Estimates from a network trained on simulations (not simulated directly).

1. tetragonal Hf2RhZn2In6 (P4/mmm, #123): ML-r2SCAN ε″ (interband, 1.25 eV) 25.3
2. CaTaO2N (Pmc21): ML-r²SCAN + SOC spin splitting of the conduction band 28.0 meV
3. monoclinic La6BiP2S3 (C2/m, #12): ML-r²SCAN+rVV10 transverse acoustic velocity 2.70 km/s
4. rhombohedral ordered Ba0.2Ca0.8S (R-3, #148): ML-r²SCAN and r²SCAN+rVV10 maximum polar-mode LO frequency ωLO 334 1/cm
5. monoclinic Sc2Ni2Zn3 (C2/m, #12): ML-r2SCAN atomization energy per atom with SOC 3.50 eV atom⁻¹
6. monoclinic TlNiCl3 (P2/m, #10): ML-r²SCAN+U and HSE06 phonon contribution to the static permittivity 7.5
7. orthorhombic Sc5TiIr6 (Immm, #71): ML-r2SCAN optical reflectivity R at 450 nm 38.0 %
8. monoclinic Sr2YPaP4 (P2/m, #10), at 300 K: ML-r2SCAN lattice thermal conductivity κL for 100 nm grains 4.8 W/(m K)
9. In0.625Al0.375As/InP on AlSb(001): ML-HSE06 + SOC estimated Eg(InP) 0.75 eV
10. Mo9Si (P2/m): ML-r2SCAN transverse acoustic velocity 3.52 km/s
11. tetragonal Zr3Si4Sn4 (I-42m, #121): ML-r2SCAN formation energy E_f calculated with spin–orbit coupling (SOC) -0.33 eV atom⁻¹
12. cubic Sr3SiS (Pm-3m, #221): ML-r²SCAN+rVV10 volume-normalized absorption cross section of a small nanosphere in water (400–700 nm) 14.6 μm²/μm³